Values estimated by a neural network for materials that may not exist

compound	symmetry	theory	static k value
Bi2Si4O7(PO4)4	P-1	ML-r2SCAN+U and HSE06	7.6
Ru2Ge3	P-1	ML-DFT-r2SCAN	60.5
Ho3NiInSe7	P63	ML-r2SCAN and HSE06	16.6
BeCu2GeS4	P3221	ML-DFT-r2SCAN	9.6
Zn3Cd2GeAs10	C2/m	ML-r2SCANh	15.5
Ga4Si5TeO18	Pc	ML-r2SCANh	7.8
BaNi(CO3)2	R-3	ML-DFT-r2SCAN	9.5
GaAl3Sb3As	Pmn21	ML-r2SCAN and r2SCAN+rVV10	12.3
Mg4Ag6AsPO12	C2	ML-r2SCAN+U and HSE06	9.3
Cu2CoScO5	Pna21	ML-r2SCAN+U, with HSE06's ε∞	14.1
Mg2SeS	R-3m	ML-DFT-r2SCAN	15.4
Eu2WO6	P212121	ML-DFT-HSE06	19.7